Surrogate-model predictions

estimated HSE06 gives a complex of substitutional Re on the In sublattice and a Zn atom occupying an In site in bixbyite In2O3 a pair binding energy at total charge +2 of 1.36 eV.